Source of all values: a machine-learned model estimating the named method's output, not calculations or measurements. Some random noise has been added.

The ML-predicted DFT-HSE06 data give the pairing energy (isolated neutral defects minus neutral pair, positive if bound) for the first-neighbour pair formed by Ag occupying one Mo site and an adsorbed Cl atom in monolayer MoSe2 as 1.35 eV.
The table lists the ML-predicted DFT-HSE06 binding energy (separated minus paired, all defects neutral) for the first-neighbour pair formed by substitutional Ge on the Te site and a single Au atom replacing Te in monolayer MoTe2 as 1.1 eV.
Density functional theory with ML-predicted DFT-HSE06 puts the association energy (neutral pair from neutral constituents, energy released on pairing) for a F–Li defect pair (F_{Te}–Li_{Cd}) in zincblende cadmium(II) telluride at 1.8 eV.
For a system consisting of Si on O's site next to Te on O's site in alpha-SnO (P4/nmm), the ML-predicted DFT-HSE06 binding energy (positive if they attract) (between neutral defects) is 0.6 eV.
ML-predicted DFT-HSE06 binding energy Eb for neutral defects (energy released on pairing) for a defect pair of a fluorine interstitial and a bromine dopant on a selenium site (F_i–Br_Se) in 2H-WSe2 (P63/mmc): 1.57 eV.
